# Neural-network predictions for known or invented materials

## interface of Ge0.9375Si0.0625 with Ge0.4375Si0.5625 grown on Si0.75Ge0.25(001)
ML-HSE06+SOC results
remark: this method failed a lab check
conduction band step from Si0.0625Ge0.9375 to Si0.5625Ge0.4375: -0.2 eV

## interface of Hg0.25Zn0.5625Cd0.1875S0.5625Se0.25Te0.1875 with AlP0.625As0.375 grown on GaAs(110)
ML-HSE06+SOC results
remark: this method failed a lab check
conduction band step from Hg0.25Zn0.5625Cd0.1875S0.5625Se0.25Te0.1875 to AlAs0.375P0.625: 0.5 eV

## interface of Al0.375In0.625As with Ga0.5625In0.4375Sb grown on In0.6875Al0.3125As(001)
ML-HSE06+SOC results
remark: this method failed a lab check
conduction band step from In0.625Al0.375As to In0.4375Ga0.5625Sb: 0.4 eV

## interface of Cd0.4375Zn0.5625Se with ZnTe0.6875S0.3125 grown on InP(001)
ML-HSE06+SOC results
remark: this method failed a lab check
conduction band step from Zn0.5625Cd0.4375Se to ZnS0.3125Te0.6875: 0.7 eV

## interface of InP0.625As0.375 with In0.5625Al0.4375As0.5P0.5 grown on InAs0.0625P0.9375(110)
ML-HSE06+SOC results
remark: this method failed a lab check
conduction band step from InAs0.375P0.625 to In0.5625Al0.4375As0.5P0.5: 0.4 eV

## interface of In0.25Ga0.75As0.25P0.75 with In0.4375Al0.5625As0.375P0.625 grown on GaAs0.9375P0.0625(001)
ML-HSE06+SOC results
remark: this method failed a lab check
conduction band step from In0.25Ga0.75As0.25P0.75 to In0.4375Al0.5625As0.375P0.625: 0.0 eV

## interface of AlSb0.75As0.25 with InAs0.0625P0.4375Sb0.5 grown on InAs(110)
ML-HSE06+SOC results
remark: this method failed a lab check
conduction band step from AlAs0.25Sb0.75 to InAs0.0625P0.4375Sb0.5: -0.8 eV

## interface of Ga0.5In0.5As with Al0.75In0.25P grown on GaAs(110)
ML-HSE06+SOC results
remark: this method failed a lab check
conduction band step from In0.5Ga0.5As to In0.25Al0.75P: 0.3 eV

## interface of Ga0.625Al0.375P with GaP0.6875As0.3125 grown on GaAs(001)
ML-HSE06+SOC results
remark: this method failed a lab check
conduction band step from Al0.375Ga0.625P to GaAs0.3125P0.6875: 0.2 eV

## interface of Ge0.5625Si0.4375 with Si0.9375Ge0.03125Sn0.03125 grown on Si0.25Ge0.75(001)
ML-HSE06+SOC results
remark: this method failed a lab check
conduction band step from Si0.4375Ge0.5625 to Si0.9375Ge0.03125Sn0.03125: -0.4 eV

## interface of Cd0.375Zn0.625Se with Al0.9375Ga0.0625As0.8125Sb0.1875 grown on InP(001)
ML-HSE06+SOC results
remark: this method failed a lab check
conduction band step from Zn0.625Cd0.375Se to Al0.9375Ga0.0625As0.8125Sb0.1875: 0.5 eV

## interface of In0.25Ga0.75As0.5625Sb0.4375 with In0.6875Al0.3125As0.625P0.375 grown on InP(001)
ML-HSE06+SOC results
remark: this method failed a lab check
conduction band step from In0.25Ga0.75As0.5625Sb0.4375 to In0.6875Al0.3125As0.625P0.375: 0.1 eV